formula	symmetry	case	functional	energy to exchange two nearby atoms [eV]
tetragonal ScCu4	I4/m, no. 87	interchange of one Cu atom and one Sc atom, charge: 0	ML-r²SCAN	1.53
Ti3GeC2	P63/mmc	Ge and Ti on each other's sites, charge: 0	ML-r²SCAN	4.88
Ba4SnBi4	P42/nmc	Ba and Sn on each other's sites, charge: 0	ML-r2SCAN+rVV10	2.86
tetragonal PdPt3	P4/mmm, no. 123	interchange of one Pd atom and one Pt atom, charge: 0	ML-r²SCAN	0.12
Hf4BTe5	C2/m	B and Hf on each other's sites, charge: 0	ML-r2SCAN+rVV10	5.98
tetragonal Ca3Si2Ni2	P4/mmm, no. 123	interchange of one Si atom and one Ca atom, charge: 0	ML-r²SCAN	3.27
monoclinic Y6ZnSe3S2	C2/m, no. 12	interchange of one Y atom and one S atom, charge: 0	ML-r²SCAN	6.34
tetragonal NSn2	I4/mcm, no. 140	interchange of one N atom and one Sn atom, charge: 0	ML-r²SCAN	3.80
Y5Os2O12	C2/m	Os and Y on each other's sites, charge: 0	ML-r²SCAN	3.53
Ag2BeSiS4	I-42m	Be and Ag on each other's sites, charge: 0	ML-r²SCAN	0.41
cubic HgMg3Se4	P-43m, no. 215	interchange of one Mg atom and one Hg atom, charge: 0	ML-r²SCAN	-0.01
ZrSb	Pnma	Sb and Zr on each other's sites, charge: 0	ML-r²SCAN	4.76
cubic Ru2NbTa	Fm-3m, no. 225	interchange of one Ta atom and one Nb atom, charge: 0	ML-r²SCAN	-0.37
trigonal MgCrLiF6	P-31c, no. 163	interchange of one Mg atom and one Cr atom, charge: 0	ML-r²SCAN	1.28
monoclinic Mo6CS2	C2/m, no. 12	interchange of one C atom and one S atom, charge: 0	ML-r²SCAN	2.42
tetragonal VGaGeSb4Se10	P4mm, no. 99	interchange of one Ge atom and one Sb atom, charge: 0	ML-r2SCAN+rVV10	0.02